ML estimates for possibly hypothetical materials (not calculations):

V4IrGaC2 (space group No. 187)
functional: ML-r2SCAN
shear modulus: 134 GPa

Ga dissolved in Pt at 750 K
functional: ML-r2SCAN
free energy of segregation to grain boundaries: -0.09 eV

V3Rh/ZnO(0001)
functional: ML-r2SCAN
interface energy: -0.85 J/m²

In2ZrS5 (space group No. 62)
functional: ML-HSE06
predicted band gap: 1.84 eV

rutile-structured OsO2(110) with an Al3Sc(111) overlayer
functional: ML-r2SCAN+rVV10
remark: this method failed a lab check
work of separation: 3.71 J/m²

HfCu (space group No. 129), (1 1 1) facet
functional: ML-RPBE
adsorption energy of CO by RPBE: -2.12 eV

BaCa4Ga4Cu2Se12 (space group No. 66), missing Ga atom, at the defect's most favorable μ limit
functional: ML-r2SCAN with HSE06 band edges
remark: further charges may be stable
formation energy with Fermi level in mid gap: 1.33 eV

monoclinic MgGeO3(110) on tetragonal Pt2Si(112)
functional: ML-r2SCAN+rVV10
remark: this method failed a lab check
work of separation: 0.99 J/m²

tetragonal ZnF2(101) deposited on rhombohedral BiAlO3(11-20)
functional: ML-r2SCAN+rVV10 with HSE06 band edges
valence offset (film less substrate): -1.83 eV

Ca3NCl3 (space group P21/m)
functional: ML-HSE06+D3
predicted band gap: 3.77 eV

KRbY2S4 (space group No. 136), (0 0 1) facet
functional: ML-r2SCAN+rVV10
ionization potential: 2.49 eV

amorphous B oxide
functional: ML-r2SCAN with HSE06's shift
remark: a learned potential made the glass; this method failed a lab check
predicted Tauc gap: 8.06 eV